Machine-learning estimates, not calculations

We ran ML-HSE06 on a Ba–Ta defect pair (Ba(In)–Ta(In)) in bixbyite indium sesquioxide (Ia-3) and found that its complex binding energy (energy released on pairing) for (Ba(In)-Ta(In))[+] from Ba(In)[-] + Ta(In)[2+] is 0.97 eV.
We ran ML-HSE06 on La on Hf's site next to a vacancy of Hf in HfZrO4 (Pc) (an ordered alloy) and found that its complex binding energy (energy released on pairing) for (La(Hf)-V(Hf))[+] from La(Hf)[+] + V(Hf)[0] is 1.4 eV.
When a Cu–vacancy defect pair (Cu(Hf)–V(Hf)) in monoclinic hafnium dioxide (P21/c) is calculated with ML-HSE06, the complex binding energy (energy released on pairing) for neutral defects is 1.24 eV.
We ran ML-HSE06 on a Sn–vacancy defect pair (Sn(Si)–V(Si)) in zinc-blende Si0.5Ge0.5 (F-43m) (compositionally ordered alloy) and found that its complex binding energy (energy released on pairing) for Fermi energy at the valence band edge is 0.24 eV.